Machine-learning estimates for possibly hypothetical materials:

Mn (Fm-3m)
functional: ML-r2SCAN
predicted VBM–CBM gap: 0.00 eV

hexagonal close-packed W, dilute Sr dopant
functional: ML-r2SCAN
solution energy relative to the elemental solute: 6.69 eV

AlGaN (87.5% Al)/In0.125Al0.125Ga0.75N heterojunction, (0001) orientation, at the in-plane lattice constant of GaN
functional: ML-HSE06 + spin-orbit coupling
remark: this method failed a lab check
valence-band offset (first layer minus the second layer): -0.56 eV

SrBi2O4 (C2/c)
functional: ML-r²SCAN+U
m_e*: 1.02 m0

amorphous silicon calcium oxynitride (Ca/(Si+Ca) = 0.19, N/(N+O) = 0.35)
functional: ML-r²SCAN+rVV10
remark: a learned potential made the glass
ΔE_form: -2.33 eV atom⁻¹

orthorhombic Ca7Al4Ge6 (#38)
functional: ML-r2SCAN
plasma energy ħω_p: 2.07 eV

monoclinic CsCrHP3O10 (#15)
functional: ML-r²SCAN+U
effective hole mass: 10.4 m0

Ba3W2O9 (C2/c), Ba migration by the vacancy mechanism, charge: 2, path: the easiest
functional: ML-r²SCAN on a learned potential's paths
migration energy ΔE_m: 1.04 eV